Estimated by a model fitted to DFT

| Crystal | Symmetry | Case | Theory | Remark | Trap level E_t − E_v (2+/1+) [eV] |
|---|---|---|---|---|---|
| monoclinic HfO2 | P21/c | Al on Hf's site next to interstitial Cu | ML-estimated HSE06 | shallow levels aren't counted | 0.81 |